crystal  theory  remark  formation energy [eV/atom]
amorphous Te<sub>0.79</sub>Ga<sub>0.13</sub>Se<sub>0.08</sub>  ML-r2SCAN+rVV10  a learned potential made the glass  -0.04
amorphous Sb32As12Ge4Se52  ML-r2SCAN+rVV10  a learned potential made the glass  -0.12
amorphous La78Mo22 oxide  ML-r2SCAN+rVV10  a learned potential made the glass  -3.36
amorphous Ta66Fe34 oxynitride with 23% N  ML-r2SCAN+rVV10  a learned potential made the glass  -2.36
Fe<sub>0.79</sub>B<sub>0.13</sub>Lu<sub>0.08</sub> glass  ML-r2SCAN  a learned potential made the glass  0.04
amorphous P<sub>0.29</sub>Te<sub>0.29</sub>Se<sub>0.27</sub>Ge<sub>0.15</sub>  ML-r2SCAN+rVV10  a learned potential made the glass  0.03
amorphous Te<sub>0.43</sub>Si<sub>0.41</sub>Ge<sub>0.16</sub>  ML-r2SCAN+rVV10  a learned potential made the glass  0.09
amorphous Te44Zr24Hf21Bi11 oxide  ML-r2SCAN+rVV10  a learned potential made the glass  -2.29
amorphous Zr65Zn28Hf7 oxide  ML-r2SCAN+rVV10  a learned potential made the glass  -3.25
Ni<sub>0.55</sub>Ta<sub>0.28</sub>B<sub>0.17</sub> glass  ML-r2SCAN  a learned potential made the glass  -0.20
amorphous In<sub>0.54</sub>Si<sub>0.3</sub>Ti<sub>0.16</sub>O<sub>1.73</sub>  ML-r2SCAN+rVV10  a learned potential made the glass  -2.42
W<sub>0.76</sub>Y<sub>0.12</sub>Co<sub>0.12</sub> glass  ML-r2SCAN  a learned potential made the glass  0.41